1. amorphous Si60S40: ML-r2SCAN (remark: a learned potential made the glass) DC dielectric constant 8.3
2. glassy Nb0.6Al0.4Ox: ML-r2SCAN (remark: a learned potential made the glass) DC dielectric constant 15.5
3. glassy Mg0.61W0.27Si0.12Ox: ML-r2SCAN (remark: a learned potential made the glass) DC dielectric constant 10.0
4. glassy Si0.71Al0.2La0.09Ox: ML-r2SCAN (remark: a learned potential made the glass) DC dielectric constant 5.89